Surrogate-model predictions

We ran ML-estimated r2SCAN+rVV10 on CoSn (10-10) on top of AlInN2 (010) [wurtzite (10-10)] (remark: this method failed a lab check: work of separation) and found that its work per unit area to separate the interface into two free surfaces is 2 J/m2.
We ran ML-estimated r2SCAN+rVV10 on Pt (001) on top of corundum-type Ga2O3 (11−20) (remark: this method failed a lab check: a work of adhesion's change between two substrates) and found that its reversible work per unit area to separate the interface into two free surfaces is 1.42 J/m2.
When PaIr3 (100) on top of AgGaS2 (101) is calculated with ML-estimated r2SCAN+rVV10 (remark: this method failed a lab check: work of separation), the work per unit area to separate the interface into two free surfaces is 2.6 J/m2.
When P63mc MoN(11-20) on I4/mmm Pa(110) is calculated with ML-estimated r2SCAN+rVV10, the work per unit area to separate the interface into two free surfaces is 4.76 J/m2.
We ran ML-estimated r2SCAN+rVV10 on Pd (001) on top of BiOCl (001) (remark: this method failed a lab check: a work of adhesion's change between two substrates) and found that its reversible work per unit area to separate the interface into two free surfaces is 0.69 J/m2.
When TmMg (100) on top of PbTe (100) is calculated with ML-estimated r2SCAN+rVV10 (remark: this method failed a lab check: work of separation), the work per unit area to separate the interface into two free surfaces is 1.85 J/m2.
When NiSi2 (111) on top of ScRh3 (100) is calculated with ML-estimated r2SCAN+rVV10, the work per unit area to separate the interface into two free surfaces is 4.59 J/m2.
When CuAu (101) on top of TmNiSb (100) is calculated with ML-estimated r2SCAN+rVV10 (remark: this method failed a lab check: work of separation), the work per unit area to separate the interface into two free surfaces is 2.29 J/m2.
When NbSi2 (0001) on top of Au (110) is calculated with ML-estimated r2SCAN+rVV10, the work per unit area to separate the interface into two free surfaces is 2.79 J/m2.
We ran ML-estimated r2SCAN+rVV10 on CoSi2 (111) on top of MoP (10-10) and found that its work per unit area to separate the interface into two free surfaces is 2.37 J/m2.
We ran ML-estimated r2SCAN+rVV10 on TiH2 (112) on top of cubic NbN (100) and found that its work per unit area to separate the interface into two free surfaces is 2.62 J/m2.
When Hf2Si (211) on top of In (001) is calculated with ML-estimated r2SCAN+rVV10, the work per unit area to separate the interface into two free surfaces is 2.15 J/m2.
When Fm-3m Cu(110) on R-3m KPrS2(10-14) is calculated with ML-estimated r2SCAN+rVV10 (remark: this method failed a lab check: work of separation), the work per unit area to separate the interface into two free surfaces is 0.99 J/m2.
We ran ML-estimated r2SCAN+rVV10 on rhombohedral Ga2O3 (01-12) on top of BaTiF6 (10-10) and found that its work per unit area to separate the interface into two free surfaces is 0.74 J/m2.
We ran ML-estimated r2SCAN+rVV10 on MoB2 (10-14) on top of CaZrO3 (001) (remark: this method failed a lab check: work of separation) and found that its work per unit area to separate the interface into two free surfaces is 1.71 J/m2.
When Ta3Al2C (100) on top of MgAg (100) is calculated with ML-estimated r2SCAN+rVV10, the work per unit area to separate the interface into two free surfaces is 2.63 J/m2.
When W (110) on top of CdF2 (111) is calculated with ML-estimated r2SCAN+rVV10 (remark: this method failed a lab check: a work of adhesion's change between two substrates), the reversible work per unit area to separate the interface into two free surfaces is 1.38 J/m2.
We ran ML-estimated r2SCAN+rVV10 on LiZn (110) on top of Ti5Te4 (100) and found that its work per unit area to separate the interface into two free surfaces is 0.81 J/m2.
We ran ML-estimated r2SCAN+rVV10 on Cmc21 Bi2SiO5(100) on Fm-3m Na2O(110) and found that its work per unit area to separate the interface into two free surfaces is 1.68 J/m2.
When Ca2AsI (10-14) on top of NaI (100) is calculated with ML-estimated r2SCAN+rVV10, the work per unit area to separate the interface into two free surfaces is 0.62 J/m2.
We ran ML-estimated r2SCAN+rVV10 on AcH2 (111) on top of Pt3Ge2 (001) and found that its work per unit area to separate the interface into two free surfaces is 1.89 J/m2.
When Pt2Si3 (10-10) on top of NdOCl (001) is calculated with ML-estimated r2SCAN+rVV10 (remark: this method failed a lab check: work of separation), the work per unit area to separate the interface into two free surfaces is 0.37 J/m2.
We ran ML-estimated r2SCAN+rVV10 on LaNi2 (100) on top of Ti (10-11) and found that its work per unit area to separate the interface into two free surfaces is 3.5 J/m2.
When V6C5 (0001) on top of SrTl (111) is calculated with ML-estimated r2SCAN+rVV10, the work per unit area to separate the interface into two free surfaces is 2.19 J/m2.
When BaAg5 (0001) on top of Be (0001) is calculated with ML-estimated r2SCAN+rVV10, the work per unit area to separate the interface into two free surfaces is 2.25 J/m2.
When Hf3Si2 (100) on top of AuSn (10-11) is calculated with ML-estimated r2SCAN+rVV10, the work per unit area to separate the interface into two free surfaces is 2.77 J/m2.
We ran ML-estimated r2SCAN+rVV10 on tetragonal ZrO2 (001) on top of Co3O4 (100) and found that its work per unit area to separate the interface into two free surfaces is 2.36 J/m2.
When hexagonal Co (10-11) on top of YGe (010) is calculated with ML-estimated r2SCAN+rVV10, the work per unit area to separate the interface into two free surfaces is 3.06 J/m2.
We ran ML-estimated r2SCAN+rVV10 on Y (0001) on top of α-cristobalite-type SiO2 (111) (remark: this method failed a lab check: a work of adhesion's change between two substrates) and found that its reversible work per unit area to separate the interface into two free surfaces is 2.09 J/m2.
We ran ML-estimated r2SCAN+rVV10 on Al (110) on top of hexagonal MoTe2 (0001) (remark: this method failed a lab check: work of separation) and found that its work per unit area to separate the interface into two free surfaces is 0.45 J/m2.
When P4/mmm TiAl(001) on Pnma SrZrO3(010) is calculated with ML-estimated r2SCAN+rVV10 (remark: this method failed a lab check: work of separation), the work per unit area to separate the interface into two free surfaces is 2.66 J/m2.
When CsPbCl3 (100) on top of TlBr (100) is calculated with ML-estimated r2SCAN+rVV10, the work per unit area to separate the interface into two free surfaces is 0.39 J/m2.